the interface between Ir (111) and tungsten carbide-type MoC (10−11) was studied in ML-r2SCAN+rVV10 (remark: this method failed a lab check), where its work of separation (WoS) equals 4.60 J/m^2.
Within ML-DFT (r2SCAN), a SnV/a-HfO<sub>2</sub> gate stack (remark: a learned potential made the glass) is found to have an unrelaxed work of adhesion of 0.70 J/m^2.
cubic LaSe (100)/tetragonal SnO<sub>2</sub> (100) was studied in ML-r2SCAN+rVV10 with HSE06 band edges (remark: this method failed a lab check), where its barrier height Φ<sub>Bn</sub> equals -0.62 eV.
Te17H11N3O3 (space group P21) was studied in ML-r2SCAN+rVV10, where its CBM effective mass equals 0.83 mₑ.
Within ML-hybrid DFT (HSE06), SmCuO<sub>3</sub> (space group Pnma, orthorhombic) is found to have a CBM effective mass of 1.07 mₑ.
Within ML-r2SCAN with hybrid band edges, a-Be<sub>0.6</sub>Sr<sub>0.4</sub>O/Si (remark: a learned potential made the glass; this method failed a lab check) is found to have a CBO (Be<sub>0.6</sub>Sr<sub>0.4</sub>O<sub>1</sub> − Si) of 1.82 eV.
Within ML-r2SCAN+rVV10, La<sub>3</sub>NTe(111) surface (space group Cmcm, orthorhombic) is found to have a γ<sub>surf</sub> of 0.82 J/m^2.
Within ML-r2SCAN with HSE06 band edges, a Te antisite on the Cd site (Te<sub>Cd</sub>) in Mg<sub>5</sub>CdTe<sub>6</sub> (space group C2/m, monoclinic) (remark: further charges may be stable) is found to have a (+1/0) thermodynamic transition level above the valence band edge of 0.37 eV.